Surrogate-model predictions

| Crystal | Functional | Remark | Work of separation [J/m²] |
|---|---|---|---|
| P-31c Ti6O(0001) on Im-3m Li(110) | ML-predicted r2SCAN+rVV10 | - | 2.04 |
| Fd-3m LaPt2(100) on P4/nmm LaOF(001) | ML-predicted r2SCAN+rVV10 | this method failed a lab check: work of separation | 1.49 |
| P213 OsSi (110) on top of F-43m Li2AgSb (110) | ML-predicted r2SCAN+rVV10 | - | 1.94 |
| P21/m Ir4Si5 (001) on top of Pnma GeSe (100) | ML-predicted r2SCAN+rVV10 | this method failed a lab check: work of separation | 1.18 |
| Pnma GeSe (100) on top of R-3 MnTiO3 (0001) | ML-predicted r2SCAN+rVV10 | - | 0.69 |
| I-4 Cu2ZnSnS4 (100) on top of Fm-3m KI (100) | ML-predicted r2SCAN+rVV10 | - | 0.18 |
| Cmcm YSi (111) on top of Fm-3m Cu (111) | ML-predicted r2SCAN+rVV10 | - | 2.46 |
| Pm-3m ZrRu (110) on top of Cmcm Pd3S (001) | ML-predicted r2SCAN+rVV10 | - | 3.3 |
| Fm-3m Au (111) on top of Pm-3m Ti3AlC (100) | ML-predicted r2SCAN+rVV10 | - | 3.15 |
| Pm-3m KMgF3 (100) on top of F-43m AlP (110) | ML-predicted r2SCAN+rVV10 | - | 0.69 |
| P42/mnm IrO2 (110) on top of F-43m ThNiSn (100) | ML-predicted r2SCAN+rVV10 | this method failed a lab check: work of separation | 3.61 |
| Fm-3m Au(110) on Pnnm CuSe2(010) | ML-predicted r2SCAN+rVV10 | - | 1.15 |
| Pm-3m TiRe (100) on top of I-42m Cu2ZnSiTe4 (001) | ML-predicted r2SCAN+rVV10 | this method failed a lab check: work of separation | 2.34 |
| P63/mmc NiSb(10-11) on I4/mcm Cr5B3(001) | ML-predicted r2SCAN+rVV10 | - | 3.81 |
| C2/m TaSb2 (10-1) on top of P63/mmc Os (0001) | ML-predicted r2SCAN+rVV10 | - | 2.5 |
| Fd-3m ScNi2 (110) on top of I4/mmm WSi2 (001) | ML-predicted r2SCAN+rVV10 | - | 4.47 |
| P42/nmc HfO2 (100) on top of P-31m CaSb2O6 (10-12) | ML-predicted r2SCAN+rVV10 | - | 1.99 |
| Cmce Ga (100) on top of R-3m LaCuO2 (01-12) | ML-predicted r2SCAN+rVV10 | this method failed a lab check: work of separation | 0.86 |
| Im-3m V (100) on top of P213 ZrOS (100) | ML-predicted r2SCAN+rVV10 | this method failed a lab check: work of separation | 2.92 |
| R-3m PtCoO2(11-20) on P63/mmc Re(10-10) | ML-predicted r2SCAN+rVV10 | - | 3.45 |
| R-3m SrSn2As2 (0001) on top of F-43m GaSb (111)A | ML-predicted r2SCAN+rVV10 | this method failed a lab check: work of separation | 0.83 |
| I41/a BaWO4 (001) on top of P4mm PbTiO3 (100) | ML-predicted r2SCAN+rVV10 | - | 1.23 |
| I4/mcm CoSn2 (110) on top of P-3m1 ThCu2P2 (0001) | ML-predicted r2SCAN+rVV10 | this method failed a lab check: work of separation | 1.04 |
| R-3m PtCoO2(01-12) on P-62m SrAs(10-10) | ML-predicted r2SCAN+rVV10 | this method failed a lab check: work of separation | 1.95 |
| P21/m MoTe2(001) on P6/mmm YB2(11-20) | ML-predicted r2SCAN+rVV10 | - | 1.05 |
| Pnma PdGe (111) on top of P6/mmm YSi2 (11-20) | ML-predicted r2SCAN+rVV10 | - | 2.1 |
| P21/c MoO2 (100) on top of Im-3m Mo (110) | ML-predicted r2SCAN+rVV10 | - | 2.62 |
| P6/mmm TaB2 (10-12) on top of Fm-3m Rh (100) | ML-predicted r2SCAN+rVV10 | - | 5.18 |
| C2/m Nb2Se (100) on top of Pm-3m VIr3 (111) | ML-predicted r2SCAN+rVV10 | - | 3.16 |
| P-3m1 PtTe2 (0001) on top of Pm-3m NbRh3 (110) | ML-predicted r2SCAN+rVV10 | - | 2.21 |
| Pm-3m TmMg (100) on top of I41/amd TiO2 (112) | ML-predicted r2SCAN+rVV10 | this method failed a lab check: work of separation | 2.95 |
| Pnma Ru4Si3 (001) on top of P4/mbm Nb3B2 (100) | ML-predicted r2SCAN+rVV10 | - | 4.86 |